- P63/mmc Sc2O2S(0001) on Cmc21 Ag5SbS4(110): ML-r²SCAN+rVV10 with HSE06 band edges band offset CBM(film) − CBM(substrate) 1.41 eV